Estimated by a model fitted to DFT

When R-3m LiPb(01-12) covered by R-3m PtCoO<sub>2</sub>(01-12) is calculated with surrogate r2SCAN+rVV10, the work of separation is 1.99 J/m².

When Pnma K<sub>2</sub>SO<sub>4</sub>(100) covered by Cm ScAl<sub>3</sub>N<sub>4</sub>(010) [wurtzite (11-20)] is calculated with surrogate r2SCAN+rVV10, the work of separation is 0.82 J/m².

We ran surrogate r2SCAN+rVV10 on Fm-3m NbN(100) covered by Pm-3m PrHg(111) and found that its work of separation is 1.67 J/m².

We ran surrogate r2SCAN+rVV10 on C2/m TiO(20-1) on R-3m Sb(0001) and found that its work of separation is 1.12 J/m².

We ran surrogate r2SCAN+rVV10 on Pm-3m TmTl(111) covered by P6<sub>3</sub>/mmc Co(10-11) and found that its work of separation is 2.96 J/m².

We ran surrogate r2SCAN+rVV10 on P4<sub>2</sub>/mnm GeO<sub>2</sub>(110) covered by Fm-3m CsF(110) and found that its work of separation is 0.55 J/m².

We ran surrogate r2SCAN+rVV10 on P6<sub>3</sub>/mcm Y<sub>5</sub>Si<sub>3</sub>(0001) covered by R-3m Ti<sub>5</sub>Al<sub>2</sub>C<sub>3</sub>(0001) and found that its work of separation is 2.97 J/m².

When P6<sub>3</sub>/mmc Co(0001) covered by Fd-3m MgCu<sub>2</sub>(110) is calculated with surrogate r2SCAN+rVV10, the work of separation is 2.96 J/m².

When W(110) in contact with ZnAl<sub>2</sub>O<sub>4</sub>(001) is calculated with surrogate r2SCAN+rVV10 (remark: this method failed a lab check: a work of adhesion's change between two substrates), the work of separation is 1.57 J/m².

When P2<sub>1</sub>/m NbSe<sub>3</sub>(001) covered by Fm-3m Co<sub>2</sub>MnGe(110) is calculated with surrogate r2SCAN+rVV10, the work of separation is 1.63 J/m².

We ran surrogate r2SCAN+rVV10 on Fd-3m Ge(110) covered by Pnma Ca<sub>3</sub>SiO(001) and found that its work of separation is 1.79 J/m².

We ran surrogate r2SCAN+rVV10 on C222<sub>1</sub> Y<sub>3</sub>TaO<sub>7</sub>(100) covered by Pm-3m YbIn(110) (remark: this method failed a lab check: work of separation) and found that its work of separation is 1.63 J/m².

We ran surrogate r2SCAN+rVV10 on Co(0001) in contact with LaInO<sub>3</sub>(001) (remark: this method failed a lab check: a work of adhesion's change between two substrates) and found that its work of separation is 1.81 J/m².

We ran surrogate r2SCAN+rVV10 on P-43m Cu<sub>3</sub>TaS<sub>4</sub>(110) covered by Pm-3m Pd<sub>3</sub>Sn(110) (remark: this method failed a lab check: work of separation) and found that its work of separation is 1.46 J/m².

We ran surrogate r2SCAN+rVV10 on Fm-3m RbI(100) covered by R-3m NiCl<sub>2</sub>(0001) and found that its work of separation is 0.21 J/m².

We ran surrogate r2SCAN+rVV10 on Fm-3m Rb<sub>2</sub>PbCl<sub>6</sub>(110) covered by Pn-3m Cu<sub>2</sub>O(110) and found that its work of separation is 1.13 J/m².